Rough figures, taken from calculations and perturbed at random

Q: What does approximate HSE06 give for a complex of Cl at a site normally held by O and the N_O substitutional defect at nearest-neighbour separation in α-Al2O3 (remark: Cl_O–N_O(+4) may not be converged; the host may rearrange around Cl_O–N_O(+4))?
A: The +4/+2 thermodynamic level (from VBM) is 1.34 eV.

Q: What does approximate HSE06 give for Y at a site normally held by Hf with a single N atom replacing O as its nearest neighbour in monoclinic HfO2 (P21/c) (remark: the host may rearrange around N_O–Y_Hf(+5); N_O–Y_Hf(+5) may not be converged)?
A: The thermodynamic +5/+4 level above the valence band is 0.42 eV.

Task: estimate the approximate HSE06 result for N substituting for O adjacent to the Ga_Zr substitutional defect in monoclinic ZrO2.
Answer: location of ε(+2/-2) above the valence band edge 2.54 eV

Q: What does approximate HSE06 give for the zirconium vacancy beside a F_O substitution in Hf0.5Zr0.5O2 in hafnia's polar orthorhombic form, with Hf and Zr in alternate (001) planes (remark: the host may rearrange around F_O–v_Zr(0); F_O–v_Zr can rearrange into a lower defect)?
A: The (0/-1) level measured from the valence band maximum is 2.02 eV.

Task: estimate the approximate HSE06 result for a complex of a N_O substitution and substitutional nitrogen on the oxygen sublattice in quartz (SiO2) (P3221) (remark: the host may rearrange around N_O–N_O(+2)).
Answer: (+2/+1) level measured from the valence band maximum 0.55 eV

Task: estimate the approximate HSE06 result for F occupying one C site paired with an extra O atom between lattice sites at nearest-neighbour distance in 4H-SiC.
Answer: energy of the +1/0 transition above the valence band top 2.78 eV